A fitted model's guesses for real and hypothetical materials (not calculations).

We ran ML-r2SCAN with HSE06 band edges on the V_Mn defect in kesterite-type Cu2MnS4Sn (growth conditions giving the lowest defect formation energy) (remark: further charges may be stable) and found that its formation energy with Fermi level in mid gap is 1.05 eV. We ran ML-r2SCAN+rVV10 with HSE06 band edges on Cl on O's site in Na2MgTePbSeO8 (P21212) (in the growth that favours it most) (remark: further charges may be stable) and found that its formation energy with Fermi level in mid gap is 1.96 eV. We ran ML-r2SCAN with HSE06 band edges on the V_Si defect in triclinic CaO5Si2 (growth conditions giving the lowest defect formation energy) (remark: further charges may be stable) and found that its formation energy with Fermi level in mid gap is 3.17 eV. We ran ML-r2SCAN with HSE06 band edges on the Cl_O defect in BaNiO2 (Cmcm, #63) (growth conditions giving the lowest defect formation energy) (remark: further charges may be stable) and found that its formation energy with Fermi level in mid gap is 2.54 eV. We ran ML-r2SCAN with HSE06 band edges on the Cl_S defect in BaS4SnTe2 (P3121, #152) (growth conditions giving the lowest defect formation energy) (remark: further charges may be stable) and found that its formation energy with Fermi level in mid gap is 0.82 eV. We ran ML-r2SCAN with HSE06 band edges on the V_Al defect in AlBrO3Pb2 (P321, #150) (growth conditions giving the lowest defect formation energy) (remark: further charges may be stable) and found that its formation energy with Fermi level in mid gap is 2.92 eV. We ran ML-r2SCAN with HSE06 band edges on the V_Zn defect in Mg2S2TeZn (Cmc21, #36) (growth conditions giving the lowest defect formation energy) (remark: further charges may be stable) and found that its formation energy with Fermi level in mid gap is 1.65 eV. We ran an ML model of the study of a defect (r2SCAN+rVV10, against HSE06's band edges, with one trapped carrier's self-interaction removed) on the O_Te defect in AgAlMg2Te4 (I-42m, #121) (remark: further charges may be stable) and found that its defect's formation energy in mid-gap, under the growth that favours it is 2.59 eV.